Estimates, from a fitted model

# ML-estimated thermal conductivity k [W m⁻¹ K⁻¹]; ML-estimated incompressibility [GPa]; ML-estimated coefficient of linear thermal expansion [10⁻⁶/K]; ML-estimated average atomic volume [Å³]; ML-estimated shear modulus [GPa]
Nb4Si0.96Ge0.04Te4: 1.08 56 11.8 24.6 31.6
MnI: 1.72 21.9 25.5 29.2 11.1
Zr3Cu3Sb4: 4.30 97 12.1 19.67 55
Sn(AsF6)F: 1.25 12.3 29.9 15.65 8.1
LaIn3Ga4O12: 3.56 177 8.4 11.93 62
Pbam Nb4GeTe4: 1.25 56 11.9 24.5 33.0
Sr3Si5Se13: 1.04 32.7 14.2 26.8 16.0
Pnma Bi6Cu3IO10: 0.91 49.6 12.7 17.50 23.6